Learned estimates of DFT results for materials that may not exist (not first-principles results).

ML-r²SCAN+U run on Cd₆F₂₄MnTi₂ (P4/mnc) finished: energy of formation = -2.86 eV/atom